These calculated values have been blurred a little, so none is exact

| formula | space group | system | functional | remark | result |
|---|---|---|---|---|---|
| zincblende zinc selenide | F-43m | interstitial Ga diffusion, +1 charge state | approximate HSE | - | migration barrier (in all three dimensions) 0.64 eV |
| HZO (HfZrO₄) | Pc | complex of an Y dopant on a Hf site and a Ta dopant on a Hf site (Y_Hf–Ta_Hf), an ordered alloy | approximate HSE | some electrons of Ta_Hf–Y_Hf(-4) may be the host's own | transition level above valence band (-1/-4) 5.23 eV |
| low quartz (silica) | - | complex of a P dopant on a Si site and a F dopant on an O site (P_Si–F_O) | approximate HSE | - | binding energy (positive if they attract) (F_O(-1) + P_Si(-1) → F_O–P_Si(-2)) 0.53 eV |
| IGZO (InGaZnO₄) | P2/m | complex of a Ga-site vacancy and a Sn dopant on an In site (V_Ga–Sn_In), an ordered alloy | approximate HSE | Sn_In–v_Ga(+2) can rearrange into a lower defect; the host may rearrange around Sn_In–v_Ga(+2); the host may rearrange around v_Ga(0); v_Ga can rearrange into a lower defect | binding energy (positive if they attract) (Sn_In(+1) + v_Ga(0) + h⁺ → Sn_In–v_Ga(+2)) 0.7 eV |
| carbon (C) | Fd-3m | complex of Al at a substitutional site and Al at a substitutional site (Al_C–Al_C) | approximate HSE | - | binding energy (positive if they attract) (Al_C(0) + Al_C(0) → Al_C–Al_C(0)) 2.64 eV |
| zincblende gallium phosphide | F-43m | complex of a Ga-site vacancy and a Mg dopant on a Ga site (V_Ga–Mg_Ga) | approximate HSE | Mg_Ga–v_Ga(0) can rearrange into a lower defect; Mg_Ga–v_Ga(-1) can rearrange into a lower defect; Mg_Ga–v_Ga can rearrange into a lower defect | transition level above valence band (0/-1) -0.16 eV |
| beta-gallium oxide | C2/m | complex of H at an interstitial site and a Cl dopant on an O site (Hᵢ–Cl_O) | approximate HSE | - | binding energy (positive if they attract) (between neutral defects) -0.86 eV |
| rhombohedral LaAlO3 | R-3c | Hf on Al's site next to N on O's site | approximate HSE | - | binding energy (positive if they attract) (Fermi level at the conduction band's bottom) 0.46 eV |
| m-hafnium oxide | - | complex of a Ta dopant on a Hf site and a Sn dopant on a Hf site (Ta_Hf–Sn_Hf) | approximate HSE | some electrons of Sn_Hf–Ta_Hf(-3) may be the host's own | binding energy (positive if they attract) (Sn_Hf(-2) + Ta_Hf(-1) → Sn_Hf–Ta_Hf(-3)) -0.46 eV |
| wurtzite GaN | P63mc | C on N's site next to a vacancy of Ga | approximate HSE | C_N–v_Ga(0) can rearrange into a lower defect; C_N–v_Ga can rearrange into a lower defect | binding energy (positive if they attract) (between neutral defects) 2.83 eV |
| wurtzite zinc oxide | P6₃mc | interstitial B diffusion, +3 charge state | approximate r²SCAN | - | migration barrier (within the (0 0 1) plane) 1.41 eV |
| 4H-silicon carbide | P6₃mc | complex of a Si-on-C antisite and a B dopant on a C site (Si_C–B_C) | approximate HSE | - | transition level above valence band (0/-1) 1.48 eV |
| sapphire (alumina) | - | complex of H at an interstitial site and a Ca dopant on an Al site (Hᵢ–Ca_Al) | approximate HSE | - | binding energy (positive if they attract) (Ca_Al(-1) + H_i(+1) → Ca_Al–H_i(0)) 1.1 eV |
| ZB gallium arsenide | - | complex of a Ga-site vacancy and an As-site vacancy (V_Ga–V_As) | approximate HSE | v_As can rearrange into a lower defect; v_Ga can rearrange into a lower defect | binding energy (positive if they attract) (Fermi level at mid-gap) 2.1 eV |
| cubic Sc2O3 | Ia-3 | Mg on Sc's site next to interstitial H | approximate HSE | the host may rearrange around Mg_Sc(+1) | binding energy (positive if they attract) (Fermi level at the host's own trapped hole's level) 0.17 eV |
| sinoite (disilicon dinitride oxide) | - | complex of a N-on-O antisite and a C dopant on a N site (N_O–C_N) | approximate HSE | - | binding energy (positive if they attract) (Fermi level at mid-gap) -0.26 eV |
| hafnium silicate (HfSiO₄) | I4₁/amd | complex of a P dopant on a Si site and a F dopant on an O site (P_Si–F_O) | approximate HSE | - | transition level above valence band (0/-4) 5.72 eV |
| α-germanium | - | complex of O at an interstitial site and Sb at a substitutional site (Oᵢ–Sb_Ge) | approximate HSE | - | binding energy (positive if they attract) (Fermi level at mid-gap) 0.39 eV |
| MgO | Fm-3m | Al on Mg's site next to B on Mg's site | approximate HSE | Al_Mg–B_Mg can rearrange into a lower defect | transition level below conduction band (+2/+1) 1.57 eV |
| hexagonal boron nitride | - | complex of a B-site vacancy and a Si dopant on a B site (V_B–Si_B) | approximate HSE | - | transition level above valence band (-1/-2) 3.83 eV |
| β-Si3N4 | P63/m | Mg on Si's site next to Mg on Si's site | approximate HSE | - | binding energy (positive if they attract) (Mg_Si(-2) + Mg_Si(-1) → Mg_Si–Mg_Si(-3)) -1.14 eV |
| antiferrodistortive strontium titanate | - | complex of an O-site vacancy and a F dopant on an O site (V_O–F_O) | approximate HSE | sensitive to the host's soft mode; the perfect host can distort, which the reference lacks | binding energy (positive if they attract) (between neutral defects) -0.07 eV |
| A-lanthanum oxide | - | complex of an Y dopant on a La site and a N dopant on an O site (Y_La–N_O) | approximate HSE | the host may rearrange around N_O–Y_La(+5); N_O–Y_La(+5) may not be converged; the host may rearrange around N_O(+5); N_O(+5) may not be converged | binding energy (positive if they attract) (N_O(+5) + Y_La(0) → N_O–Y_La(+5)) 0.46 eV |
| monoclinic ZrO2 | P21/c | Sr on Zr's site next to interstitial H | approximate HSE | - | transition level above valence band (-1/-3) 4.03 eV |
| wurtzite aluminum nitride | - | complex of an Y dopant on an Al site and a B dopant on an Al site (Y_Al–B_Al) | approximate HSE | - | transition level above valence band (+1/0) 1.04 eV |
| zincblende SiGe | - | complex of a Si-site vacancy and a B dopant on a Ge site (V_Si–B_Ge), an ordered alloy | approximate HSE | - | binding energy (positive if they attract) (B_Ge(-1) + v_Si(+1) + h⁺ → B_Ge–v_Si(+1)) 0.46 eV |